A machine-learned model estimated all of the following values to approximate the stated functional; they are not calculations or measurements. Some random noise has been added.

For reference, the ML-predicted r2SCAN segregation energy per dopant atom for the LaSi/Ge(110) heterointerface hosting a single Sc interstitial (remark: an idealized interface) is -2.3 eV.
For reference, the ML-predicted HSE06 defect binding energy (pair and separate parts all uncharged, positive means bound) for P occupying one Ge site adjacent to an extra Sc atom between lattice sites in SiGe, ordered as zinc blende (the real alloy is random) is about 0.6 eV.
Applied to B at a site normally held by Ge immediately neighbouring Bi occupying one Si site in SiGe, ordered as zinc blende (the real alloy is random), ML-predicted HSE06 gives the binding energy (neutral pair relative to its separate neutral parts, positive if bound) as about 1.4 eV.
ML-predicted r2SCAN puts the solute segregation energy (energy with the dopant at its preferred interface site less that with it in the semiconductor) for the Fe_i defect in the interfacial region of amorphous Tm0.9Zn0.1O1.45/Ge(001) (remark: an idealized interface; a learned potential made the glass) at about -4.0 eV.
